Machine-learning estimates for materials that may not exist

When La₂IrAg₃Al₄ [P-4m2] is calculated with ML-r2SCAN, the Debye temp. is 255 K.
When ErRu₂Si [Pnma] is calculated with ML-r2SCAN, the Debye temp. is 343 K.
We ran ML-r2SCAN on MgPdAuGa [F-43m] and found that its Debye temp. is 224 K.
When Sr2Ni9In [P4/mmm] is calculated with ML-r2SCAN, the Debye temp. is 342 K.
When Ag₂ScInS₄ [I-4] is calculated with ML-r2SCAN, the Debye temp. is 190 K.
We ran ML-r2SCAN+rVV10 on CuGaP [Imm2] and found that its Debye temp. is 357 K.
When La₂Y₂RhSe₃ [Cmmm] is calculated with ML-r2SCAN, the Debye temp. is 264 K.
When Sr₁₅Al₄Ga₆Au₅ [Pm] is calculated with ML-r2SCAN, the Debye temp. is 201 K.
We ran ML-r2SCAN on YMg₃Cu [P2₁/m] and found that its Debye temp. is 297 K.
We ran ML-r2SCAN+rVV10 on Zr4SnSe8 [R-3m] and found that its Debye temp. is 248 K.
We ran ML-r2SCAN on Y2CuAuN [P4/mmm] and found that its Debye temp. is 326 K.
We ran ML-r2SCAN on Y₁₅Ta₈Al₉W₄N₂ [P-6m2] and found that its Debye temp. is 314 K.
We ran ML-r2SCAN on EuSeO₄ [P2₁/c] and found that its Debye temp. is 314 K.
We ran ML-r2SCAN+rVV10 on LiLuPt₃Be₁₃ [Cm] and found that its Debye temp. is 582 K.
When MgLaFeTaO6 [Pc] is calculated with ML-r2SCAN+U, the Debye temp. is 459 K.
When La₄SiOs₅ [I4/m] is calculated with ML-r2SCAN, the Debye temp. is 188 K.